amorphous Nb43Ta23Ge17Hf17 oxide by ML-r2SCAN+rVV10 (remark: a learned potential made the glass) -> density (d) 5.64 g/cm³
Nb5Si26Te69 glass by ML-r2SCAN+rVV10 (remark: a learned potential made the glass) -> density (d) 4.61 g/cm³
In30Ba20Se50 glass (at.%) by ML-r2SCAN+rVV10 (remark: a learned potential made the glass) -> density (d) 5.35 g/cm³
amorphous In36S64 by ML-r2SCAN+rVV10 (remark: a learned potential made the glass) -> density (d) 4.34 g/cm³
amorphous Ba50B32Al18 oxide by ML-r2SCAN+rVV10 (remark: a learned potential made the glass) -> density (d) 4.41 g/cm³
(TeO2)0.484(TiO2)0.463(Nb2O5)0.037(Bi2O3)0.016 glass by ML-r2SCAN+rVV10 (remark: a learned potential made the glass) -> density (d) 4.92 g/cm³
amorphous Si28Ge23Te49 by ML-r2SCAN+rVV10 (remark: a learned potential made the glass) -> density (d) 4.65 g/cm³
(La2O3)0.439(Al2O3)0.43(TiO2)0.131 glass by ML-r2SCAN+rVV10 (remark: a learned potential made the glass) -> density (d) 4.90 g/cm³
non-crystalline Cu46Hf28Ti21Nb5 by ML-r²SCAN (remark: a learned potential made the glass) -> density (d) 9.78 g/cm³
non-crystalline Hg61Y22P17 by ML-r²SCAN (remark: a learned potential made the glass) -> density (d) 9.50 g/cm³
Ge8Si24Te25Se43 glass by ML-r2SCAN+rVV10 (remark: a learned potential made the glass) -> density (d) 3.93 g/cm³
amorphous Hf81W14Sr5 oxide by ML-r2SCAN+rVV10 (remark: a learned potential made the glass) -> density (d) 8.52 g/cm³